Estimated by a model fitted to DFT

Compound & Method & Remark & Work of separation [J/m²] \\
\hline
orthorhombic Mg₂SiO₄(100) with a hexagonal YB₂(11-20) overlayer & ML-estimated r2SCAN+rVV10 & this method failed a lab check: work of separation & 2 \\
I4/m Ti5Se4(100) on Fd-3m Ge(111) & ML-estimated r2SCAN+rVV10 & this method failed a lab check: work of separation & 1 \\
orthorhombic Ca₂Sn(100) with a tetragonal BaAu₂O₄(110) overlayer & ML-estimated r2SCAN+rVV10 & - & 3.1 \\
Al(111) on a La₂SiO₅(100) substrate & ML-estimated r2SCAN+rVV10 & this method failed a lab check: a work of adhesion's change between two substrates & 1 \\
Fm-3m VH2(110) on Pm-3m NiAl(111) & ML-estimated r2SCAN+rVV10 & - & 3.1 \\
Cd(0001) on a GaN(11−20) substrate & ML-estimated r2SCAN+rVV10 & this method failed its lab check & 1 \\
trigonal Sc₂C(0001) with a hexagonal V₂AlC(0001) overlayer & ML-estimated r2SCAN+rVV10 & - & 3.5 \\
Fm-3m SrCl2(111) on P42/n Ag4SiO4(111) & ML-estimated r2SCAN+rVV10 & - & 0.6 \\
fcc Al(110) with a hexagonal NbSi₂(10-10) overlayer & ML-estimated r2SCAN+rVV10 & - & 3.4 \\
Cmcm TiSi2(001) on P2/c InTaO4(11-1) & ML-estimated r2SCAN+rVV10 & this method failed a lab check: work of separation & 1.4 \\
P63/mmc Os(0001) on R-3c Al2O3(0001) & ML-estimated r2SCAN+rVV10 & this method failed a lab check: work of separation & 2.1 \\
Pnma TiSi(001) on Pna21 ZnSiN2(100) & ML-estimated r2SCAN+rVV10 & this method failed a lab check: work of separation & 2.1 \\
Pnma PtSi(100) on Fm-3m CaF2(110) & ML-estimated r2SCAN+rVV10 & this method failed a lab check: work of separation & 0.8 \\
orthorhombic YSi(010) with a tetragonal WB(001) overlayer & ML-estimated r2SCAN+rVV10 & - & 2.5 \\
hexagonal NbB₂(11-20) with a monoclinic CoGe(100) overlayer & ML-estimated r2SCAN+rVV10 & - & 3.4 \\
Pm-3m NdCd(110) on P63/mmc La(0001) & ML-estimated r2SCAN+rVV10 & - & 1.8 \\
fcc Ac(111) with an orthorhombic HfTe₅(010) overlayer & ML-estimated r2SCAN+rVV10 & - & 1.7 \\
F-43m ZnTe(100) on Pnma LaAsTe(101) & ML-estimated r2SCAN+rVV10 & - & 0.5 \\
hexagonal WS₂(0001) with a tetragonal Ba₂Nb₅O₉(001) overlayer & ML-estimated r2SCAN+rVV10 & this method failed a lab check: work of separation & 1 \\
tetragonal ZrH₂(101) with a cubic LaB₆(111) overlayer & ML-estimated r2SCAN+rVV10 & - & 1.8 \\
monoclinic InTaO₄(11-1) with a monoclinic TaON(111) overlayer & ML-estimated r2SCAN+rVV10 & - & 2.4 \\
Fm-3m NdSb(100) on P4/mmm TiAlN2(001) [rock salt (100)] & ML-estimated r2SCAN+rVV10 & - & 1.3 \\
hexagonal MgTe(10-10) with an orthorhombic LaOS(110) overlayer & ML-estimated r2SCAN+rVV10 & - & 0.7 \\
hexagonal Zr₃Al₃C₅(0001) with a tetragonal TiAl(101) overlayer & ML-estimated r2SCAN+rVV10 & - & 2.9 \\